Estimated by a model fitted to DFT

Crystal  Space group  Case  Theory  Remark  Result
wurtzite AlN  -  interstitial Li in the first coordination shell of Nb on the Al sublattice  ML-HSE06  -  neutral complex dissociation energy 1.53 eV
4H-SiC  P63mc  Sn in place of one C atom beside Be in place of one Si atom  estimated HSE06  shallow levels aren't counted  transition level above valence band (+2/+1) 0.35 eV
ZnTe  F-43m  C_Te-Ti_Zn pair  surrogate HSE06  shallow levels aren't counted  ε(0/-1) referenced to the valence band edge 1.08 eV
monoclinic ZrO2  P21/c  nearest-neighbour configuration of Sn at a site normally held by Zr and the W_Zr substitutional defect  estimated HSE06  -  charge-conserving binding energy for Sn_Zr(-2) + W_Zr(-1) → Sn_Zr–W_Zr(-3) -0.25 eV